Task: estimate the ML-r2SCAN+rVV10 result for O and S on each other's sites in Te3SO8 [P-1] (charge: 0).
Answer: ΔE for site exchange of a nearby atom pair 8.0 eV

Q: What does ML-r2SCAN give for the Ga–Rh antisite pair in Ca3AlGa5Rh [P4/mbm] (charge: 0)?
A: The ΔE for site exchange of a nearby atom pair is 0.8 eV.

Task: estimate the ML-r2SCAN result for the As–Fe antisite pair in FeNi3As12 [P1] (charge: 0).
Answer: ΔE for site exchange of a nearby atom pair 3.1 eV

Task: estimate the ML-r2SCAN result for the Mg–Pt antisite pair in MgPt3 [P4/mmm] (charge: 0).
Answer: ΔE for site exchange of a nearby atom pair 1.2 eV

Q: What does ML-r2SCAN give for Ru and V on each other's sites in Pt2V3Ru [P63/mmc] (charge: 0)?
A: The ΔE for site exchange of a nearby atom pair is 0.3 eV.

Task: estimate the ML-r2SCAN result for the Nb–Zr antisite pair in Mg2Zr5Nb3C10 [C2/m] (charge: 0).
Answer: ΔE for site exchange of a nearby atom pair -0.2 eV

Task: estimate the ML-r2SCAN result for the Ca–W antisite pair in CaCuW2O8 [P-1] (charge: 0).
Answer: ΔE for site exchange of a nearby atom pair 4.6 eV

Task: estimate the ML-r2SCAN result for the In–Zr antisite pair in Zr5Ru4In [P4/mmm] (charge: 0).
Answer: ΔE for site exchange of a nearby atom pair 1.2 eV